According to ML-r2SCAN with HSE06's shift, amorphous Ni oxynitride with 25% N (remark: a learned potential made the glass; this method failed a lab check) has an estimated E_Tauc of 3.14 eV.